Predictions of a model fitted to DFT for real and hypothetical materials:

CoRh2Se6 [C2/m], (100) surface by ML-r²SCAN → adsorption energy of H2O calculated with the r²SCAN functional -0.5 eV
tetragonal RbLiSe [P4/nmm], (101) facet by ML-r²SCAN → valence band maximum below the vacuum level 3.4 eV
monoclinic YDS [P2_1/c], Y vacancy defect (Vac(Y)), defect formation energy minimized over growth conditions by ML-r2SCAN with HSE06 band edges (remark: further charges may be stable) → energy of defect formation with the Fermi level at the gap centre 2.2 eV
Mo3Y on amorphous HfO2 by ML-r²SCAN (remark: a learned potential made the glass) → unrelaxed work of adhesion 3.2 J/m2
monoclinic Ra3CdN [C2/m], (110) facet by ML-r²SCAN → workfunction 2.4 eV
AlAs0.25Sb0.75/In0.8125Al0.1875As0.0625P0.9375 on ZnSe(110) by ML-HSE06 + SOC (remark: this method failed a lab check) → electron barrier from AlAs0.25Sb0.75 into In0.8125Al0.1875As0.0625P0.9375 0.2 eV
amorphous Te42Sb18Se40 by ML-r2SCAN+rVV10 (remark: a learned potential made the glass) → density ρ 5.4 g/cm^3
1L-ZrSe2 supported on Ta (110) by ML-r2SCAN+rVV10 with HSE06 band edges (remark: this method failed a lab check) → electron barrier height 0.4 eV
orthorhombic SrYAl3O7 [Cmm2], O vacancy defect (Vac(O)) by ML-HSE (remark: further charges may be stable) → charge-state transition level (+/0) referenced to the VBM 3.7 eV
Ba4Ga2Zn [Cm] by ML-r²SCAN → predicted electronic band gap 0.0 eV
rhombohedral MgMnSb4Se8 [R3m] by ML-HSE → predicted electronic band gap 0.8 eV
triclinic zirconium(IV) silicate [P-1], Cu interstitial (Cu(i)) by an ML model of the study of a defect (r2SCAN, against HSE06's band edges) (remark: further charges may be stable) → formation energy of the defect with the Fermi level at mid-gap, under growth conditions that favour it 2.4 eV
amorphous Fe85B13Cu2 by ML-r²SCAN (remark: a learned potential made the glass; the modulus is about 15% above a fully relaxed glass's) → E-modulus 158 GPa
monoclinic GeSeF [P2_1], (10-1) facet by ML-r2SCAN+rVV10 → surface energy 0.2 J/m2
NbSi2 on InAlAs2 (110) by ML-r2SCAN with HSE06 band edges (remark: this method failed a lab check) → electron barrier height 0.5 eV
amorphous Hf0.85Lu0.15ON0.61 by ML-r2SCAN+rVV10 (remark: a learned potential made the glass) → formation energy -2.9 eV/atom
rocksaline MgMoN2 (10-10)/tetragonal BaTiO3 (210) interface by ML-r2SCAN+rVV10 (remark: this method failed a lab check) → work of separation 1.4 J/m2
orthorhombic Gd2Au [Pnma] by ML-GGA-PBEsol → ΔH_f -0.6 eV/atom
monoclinic Na4Y3Hg9SbPb3S20 [P2_1/c] by ML-r²SCAN → average electron effective mass 0.5 mₑ
tetragonal BaTiAs2 [P4/nmm], Ti on the Ba site (Ti(Ba)), defect formation energy minimized over growth conditions by ML-r2SCAN with HSE06 band edges (remark: further charges may be stable) → energy of defect formation with the Fermi level at the gap centre 2.0 eV
orthorhombic YGe (001)/orthorhombic Ba2ZnBi2 (110) contact by ML-r2SCAN+rVV10 with HSE06 band edges (remark: this method failed a lab check) → electron barrier height 0.1 eV
Fe2MgZn4 [I4/mmm] by ML-r²SCAN → shear modulus G 53 GPa
tetragonal Th2N2Te (102)/orthorhombic InVO4 (010) interface, lattice match 2 by ML-r2SCAN+rVV10 (remark: this method failed a lab check) → work of separation 1.3 J/m2
Sc2Re2SnIr [I4mm] by ML-GGA-PBEsol → incompressibility 175 GPa